{"compound": "La₄Cd₃Si₃Bi₂O₁₈", "space_group": "Pbcn", "system": "absolute temperature 300 K", "method": "ML-r2SCAN", "upper cut-off frequency enclosing 90% of the integrated spectral thermal conductivity κ(ω) [1/cm]": 202}
{"compound": "CsNbSe₂", "space_group": "P6₃/mmc", "system": "absolute temperature 300 K", "method": "ML-r2SCAN", "upper cut-off frequency enclosing 90% of the integrated spectral thermal conductivity κ(ω) [1/cm]": 123}
{"compound": "Ga₂V₂O₇", "space_group": "C2/c", "system": "absolute temperature 300 K", "method": "ML-r2SCAN+U", "upper cut-off frequency enclosing 90% of the integrated spectral thermal conductivity κ(ω) [1/cm]": 273}
{"compound": "Na₂ZnGeS₄", "space_group": "Pc", "system": "absolute temperature 300 K", "method": "ML-r2SCAN", "upper cut-off frequency enclosing 90% of the integrated spectral thermal conductivity κ(ω) [1/cm]": 94}
{"compound": "MgHg₂ZnSe₄", "space_group": "I4̄", "system": "absolute temperature 300 K", "method": "ML-r2SCAN+rVV10", "upper cut-off frequency enclosing 90% of the integrated spectral thermal conductivity κ(ω) [1/cm]": 89}
{"compound": "Be₃SeS₂", "space_group": "P1", "system": "absolute temperature 300 K", "method": "ML-r2SCAN", "upper cut-off frequency enclosing 90% of the integrated spectral thermal conductivity κ(ω) [1/cm]": 179}
{"compound": "Ca2VBi6NO16", "space_group": "P21/c", "system": "at 300 K", "method": "ML-r2SCAN", "upper cut-off frequency enclosing 90% of the integrated spectral thermal conductivity κ(ω) [1/cm]": 271}
{"compound": "InSiTe₃", "space_group": "P3̄1m", "system": "absolute temperature 300 K", "method": "ML-r2SCAN+rVV10", "upper cut-off frequency enclosing 90% of the integrated spectral thermal conductivity κ(ω) [1/cm]": 62.7}
{"compound": "Ca₂Tb₆ScNb₃O₂₀", "space_group": "P1", "system": "absolute temperature 300 K", "method": "ML-r2SCAN", "upper cut-off frequency enclosing 90% of the integrated spectral thermal conductivity κ(ω) [1/cm]": 147}
{"compound": "IrO(NO₃)₂", "space_group": "P2₁/m", "system": "absolute temperature 300 K", "method": "ML-r2SCAN", "upper cut-off frequency enclosing 90% of the integrated spectral thermal conductivity κ(ω) [1/cm]": 191}
{"compound": "AgTiMoO6", "space_group": "C2/c", "system": "at 300 K", "method": "ML-r2SCAN", "upper cut-off frequency enclosing 90% of the integrated spectral thermal conductivity κ(ω) [1/cm]": 204}
{"compound": "Gd₂OSF₂", "space_group": "P6₃/m", "system": "absolute temperature 300 K", "method": "ML-r2SCAN", "upper cut-off frequency enclosing 90% of the integrated spectral thermal conductivity κ(ω) [1/cm]": 135}